Predictions of a model fitted to DFT (not simulated directly).

Formula  Symmetry  Theory  Result
Sc2Tl2Cr4GeO18  P-1  ML-r2SCAN  longitudinal acoustic velocity 3.75 km s⁻¹
MoCoRhPt  Pmmm  ML-r2SCAN  absorption cross section per unit volume of a small sphere in water from 400 to 700 nm 7.06 μm²/μm³